SrZr0.5Sn0.5O3/CaSnO3 on LaAl0.75Lu0.25O3(001) / an ML model of a dielectric-dependent hybrid+SOC (remark: this method failed a lab check) / electron barrier from SrZr0.5Sn0.5O3 into CaSnO3: -1.8 eV
β-(AlxGa1−x)2O3 (x = 0.375)–β-Al1.25In0.25Ga0.5O3 heterointerface grown on β-In0.5Ga1.5O3(001) / an ML model of a dielectric-dependent hybrid+SOC (remark: this method failed a lab check) / electron barrier from β-Al0.75Ga1.25O3 into β-Al1.25In0.25Ga0.5O3: 0.1 eV
KxAg1−xTaO3 (x = 0.5)–K0.5Ag0.5Nb0.75Sb0.25O3 heterointerface grown on BaHf0.25Ti0.75O3(001) / an ML model of a dielectric-dependent hybrid+SOC (remark: this method failed a lab check) / electron barrier from K0.5Ag0.5TaO3 into K0.5Ag0.5Nb0.75Sb0.25O3: -0.6 eV
KTaxNb1−xO3 (x = 0.25)–BaSnO3 heterointerface grown on BaZrO3(001) / an ML model of a dielectric-dependent hybrid+SOC (remark: this method failed a lab check) / electron barrier from KTa0.25Nb0.75O3 into BaSnO3: -0.4 eV